Task: estimate the ML-r²SCAN result for CaEuU2O8 (R-3m).
Answer: estimated band gap 0.00 eV

Task: estimate the ML-G0W0 with spin-orbit coupling result for K2SnSb4 (P21/c).
Answer: estimated band gap 1.22 eV

Q: What does ML-r²SCAN+rVV10 give for Fm-3m ZrN(100) on P-43m Cu3TaSe4(100) (remark: this method failed a lab check)?
A: The work of separation (WoS) is 1.19 J/m².

Task: estimate the ML-r²SCAN result for Zr2AsS (R3m).
Answer: bulk modulus K 127 GPa

Task: estimate the ML-r²SCAN+rVV10 result for the (20-21) RaAgSb surface (P63/mmc).
Answer: specific surface energy 0.71 J/m²

Task: estimate the ML-r²SCAN result for the (101) MnZnCu5Ni5O12 surface (P21/c) (from the bulk band edges).
Answer: valence band maximum below the vacuum level 4.55 eV

Task: estimate the ML-r²SCAN result for Ca2Y2O5 (P-3) (temperature: 300).
Answer: isotopically pure average lattice thermal conductivity at 300 K (r2SCAN, BTE) 5.3 W/m·K

Task: estimate the ML-r²SCAN result for the (010) Th2Zr2Be2ZnC2 surface (Pmn21).
Answer: workfunction 3.20 eV